Machine-learning estimates:

- Co with In in solid solution (900 K): ML-r²SCAN grain-boundary segregation free energy ΔG_seg -0.7 eV
- Ir with F in solid solution (600 K): ML-r²SCAN grain-boundary segregation free energy ΔG_seg -1.5 eV
- Ag with Sn in solid solution (700 K): ML-r²SCAN grain-boundary segregation free energy ΔG_seg -0.1 eV
- Al with Sc in solid solution (700 K): ML-r²SCAN grain-boundary segregation free energy ΔG_seg -0.4 eV